ML estimates for possibly hypothetical materials (not first-principles results).

When N on Se's site in Mg5SeS4 (I4/mmm) (in the growth that favours it most) is calculated with ML-r2SCAN with HSE06 band edges (remark: further charges may be stable), the ΔH_f (E_F = E_VBM + E_g/2) is 0.9 eV.
We ran ML-r2SCAN with HSE06 band edges on Sb on Hf's site in MgHfN2 (I41/amd) (in the growth that favours it most) (remark: further charges may be stable) and found that its ΔH_f (E_F = E_VBM + E_g/2) is 1.9 eV.
We ran ML-r2SCAN with HSE06 band edges on Pu on Y's site in YSeF (P21/m) (in the growth that favours it most) (remark: further charges may be stable) and found that its ΔH_f (E_F = E_VBM + E_g/2) is 0.3 eV.
We ran ML-r2SCAN with HSE06 band edges on Cr on the Y site (Cr_{Y}) in X1-Y2SiO5 (optimal growth conditions for forming the defect) (remark: further charges may be stable) and found that its ΔH_f (E_F = E_VBM + E_g/2) is 1.4 eV.
When the Bi self-interstitial (Bi_{i}) in monoclinic Bi2Ge2O7 (C2/m, No. 12) (optimal growth conditions for forming the defect) is calculated with ML-r2SCAN with HSE06 band edges (remark: further charges may be stable), the ΔH_f (E_F = E_VBM + E_g/2) is 1.6 eV.
When Sn on the Te site (Sn_{Te}) in orthorhombic CuGaTeSe (I212121, No. 24) is calculated with an ML model of the study of a defect (r2SCAN+rVV10, against HSE06's band edges) (remark: further charges may be stable), the ΔH_f of the defect at E_F = E_VBM + E_g/2 in its most favorable growth limit is 1.5 eV.
We ran ML-r2SCAN with HSE06 band edges on In vacancy in MgIn2Se2S2 (Imma) (in the growth that favours it most) (remark: further charges may be stable) and found that its ΔH_f (E_F = E_VBM + E_g/2) is 2.3 eV.
We ran an ML model of the study of a defect (r2SCAN, against HSE06's band edges) on Rh on the Te site (Rh_{Te}) in tetragonal Bi2O2Te (I4/mmm, No. 139) (remark: further charges may be stable) and found that its ΔH_f of the defect at E_F = E_VBM + E_g/2 in its most favorable growth limit is 1.7 eV.
When a vacant F site (Va_{F}) in monoclinic CaCrF5 (C2/c, No. 15) (optimal growth conditions for forming the defect) is calculated with ML-r2SCAN with HSE06 band edges (remark: further charges may be stable), the ΔH_f (E_F = E_VBM + E_g/2) is 0.8 eV.
When the O self-interstitial (O_{i}) in trigonal Mo3O4F4 (P3m1, No. 156) (optimal growth conditions for forming the defect) is calculated with ML-r2SCAN with HSE06 band edges (remark: further charges may be stable), the ΔH_f (E_F = E_VBM + E_g/2) is 2.6 eV.
We ran an ML model of the study of a defect (r2SCAN+rVV10, against HSE06's band edges) on Pd on the Sb site (Pd_{Sb}) in orthorhombic Sb4Se3S3 (Pmc21, No. 26) (remark: further charges may be stable) and found that its ΔH_f of the defect at E_F = E_VBM + E_g/2 in its most favorable growth limit is 0.8 eV.
When an In-on-Zn antisite (In_{Zn}) in orthorhombic RbZnIn2P3 (Ama2, No. 40) (optimal growth conditions for forming the defect) is calculated with ML-r2SCAN with HSE06 band edges (remark: further charges may be stable), the ΔH_f (E_F = E_VBM + E_g/2) is 0.1 eV.